Estimated by a model fitted to DFT

estimated r2SCAN+rVV10 run on tetragonal PtS(101) with a cubic LuPd(110) overlayer (remark: this method failed a lab check: work of separation) finished: ideal work of separation = 2.98 J/m^2
estimated r2SCAN+rVV10 run on orthorhombic InOF(101) with a NaCl-type TbAs(100) overlayer (remark: this method failed a lab check: work of separation) finished: ideal work of separation = 1.45 J/m^2
estimated r2SCAN+rVV10 run on P63/mmc Cr2AlC(0001) on P4/mmm CoPt(001) finished: ideal work of separation = 5.65 J/m^2
estimated r2SCAN+rVV10 run on tetragonal BaTiO3(110) with a face-centered cubic Au(100) overlayer (remark: this method failed a lab check: work of separation) finished: ideal work of separation = 0.77 J/m^2
estimated r2SCAN+rVV10 run on orthorhombic RuB2(100) with a hexagonal MoP(0001) overlayer finished: ideal work of separation = 4.92 J/m^2
estimated r2SCAN+rVV10 run on hexagonal ZrB2(10-11) with a tetragonal Pt3Ge(112) overlayer finished: ideal work of separation = 4.08 J/m^2
estimated r2SCAN+rVV10 run on β-Ta2N(10-10) with a rhombohedral HgIn(01-12) overlayer finished: ideal work of separation = 2.2 J/m^2
estimated r2SCAN+rVV10 run on cubic Si(110) with a hexagonal Hf(10-11) overlayer (remark: this method failed a lab check: work of separation) finished: ideal work of separation = 3.73 J/m^2
estimated r2SCAN+rVV10 run on In(101)/MgF2(101) (remark: this method failed a lab check: a work of adhesion's change between two substrates) finished: ideal work of separation = 0.29 J/m^2
estimated r2SCAN+rVV10 run on hexagonal GaN(11-20) with an anosovite-type Ta3N5(110) overlayer finished: ideal work of separation = 1.68 J/m^2
estimated r2SCAN+rVV10 run on cubic LuNiSb(110) with a cubic GeTe(110) overlayer finished: ideal work of separation = 1.87 J/m^2
estimated r2SCAN+rVV10 run on Pnma SrNbO3(101) on Fd-3m C(100) (remark: this method failed a lab check: work of separation) finished: ideal work of separation = 3.8 J/m^2
estimated r2SCAN+rVV10 run on tetragonal FePd(001) with a tetragonal Mo5Si3(110) overlayer finished: ideal work of separation = 5.09 J/m^2
estimated r2SCAN+rVV10 run on cubic TiNiSn(110) with a tetragonal CuInS2(101) overlayer finished: ideal work of separation = 1.95 J/m^2
estimated r2SCAN+rVV10 run on orthorhombic PdGe(011) with an orthorhombic Ir3Si4(100) overlayer finished: ideal work of separation = 3.08 J/m^2
estimated r2SCAN+rVV10 run on P63mc PbI2(0001) [4H polytype] on P6322 BaAl2O4(0001) finished: ideal work of separation = 0.27 J/m^2